According to ML-r2SCAN+rVV10, B8C2Li8O6 in P-1 has a CBM effective mass of 0.8 m_e. At the ML-r2SCAN level, BaLi3I5 in P63mc shows a CBM effective mass of 1.0 m_e. At the ML-r2SCAN+rVV10 level, CeUH2Br4 in P-6m2 shows a CBM effective mass of 25 m_e. At the ML-r2SCAN level, Cr3Li3O8Pd in R-3m shows a CBM effective mass of 1.8 m_e. At the ML-r2SCAN+rVV10 level, PuRb3Te6Y2 in C2/m shows a CBM effective mass of 17 m_e. At the ML-r2SCAN level, As4GePb3S14 in P3121 shows a CBM effective mass of 0.9 m_e. According to ML-r2SCAN, Sr2Ag(AsO4)2 in C2/m has a CBM effective mass of 4 m_e. At the ML-r2SCAN+rVV10 level, C4H2CuP2O2 in C2/c shows a CBM effective mass of 5 m_e. At the ML-r2SCAN level, K4Np2AlF17 in Pnma shows a CBM effective mass of 35 m_e. At the ML-r2SCAN+U level, BaCa3P4O14 in C2/m shows a CBM effective mass of 0.5 m_e. According to ML-r2SCAN, NaLaSn in F-43m has a CBM effective mass of 0.5 m_e. At the ML-r2SCAN+U level, BaFe2O9Ta2 in P-1 shows a CBM effective mass of 19 m_e. At the ML-r2SCAN+rVV10 level, C6Cs4N6Ru in P1 shows a CBM effective mass of 5 m_e. According to ML-r2SCAN+U+rVV10, I6MgRbV in C2 has a CBM effective mass of 8 m_e. According to ML-r2SCAN+rVV10, C10H10Cl4N4Co in C2/c has a CBM effective mass of 12 m_e. At the ML-r2SCAN level, Na2O6TiW in P213 shows a CBM effective mass of 4 m_e. According to ML-r2SCAN+rVV10, C9H10SO9Sm in P-1 has a CBM effective mass of 7 m_e. According to ML-r2SCAN+rVV10, FrIn2LiPo5Ra in Cm has a CBM effective mass of 0.17 m_e. According to ML-r2SCAN+rVV10, Cl6Ra2Sr in Immm has a CBM effective mass of 0.5 m_e. At the ML-HSE06+SOC level, bismuth copper oxytelluride (BiCuOTe) in P4/nmm shows a CBM effective mass of 0.22 m_e. According to ML-r2SCAN, LaS6Sc2Tl3 in C2/m has a CBM effective mass of 1.3 m_e. At the ML-r2SCAN+rVV10 level, H22I6N2Si8 in P-1 shows a CBM effective mass of 1.1 m_e. At the ML-r2SCAN level, C2CaO6Pd in R-3 shows a CBM effective mass of 12 m_e. According to ML-r2SCAN+U, MnScTiO5 in P212121 has a CBM effective mass of 5 m_e. At the ML-r2SCAN+U level, O4Pb2Th in I4/mmm shows a CBM effective mass of 0.4 m_e. According to ML-r2SCAN+rVV10, C6H14Cl2Na2O9S2 in C2/c has a CBM effective mass of 1.8 m_e. According to ML-r2SCAN, IrAsO4 in Pna21 has a CBM effective mass of 1.0 m_e. According to ML-r2SCAN, CaO6PTa in P-31c has a CBM effective mass of 1.3 m_e. At the ML-r2SCAN+rVV10 level, C8H20N22O6 in P-1 shows a CBM effective mass of 14 m_e. According to ML-r2SCAN+rVV10, As4K7Ta in Pmn21 has a CBM effective mass of 2.6 m_e. At the ML-r2SCAN+rVV10 level, BrORb3 in P63/mmc shows a CBM effective mass of 0.4 m_e. At the ML-r2SCAN level, CaFeH8Mg2 in P-3m1 shows a CBM effective mass of 0.8 m_e.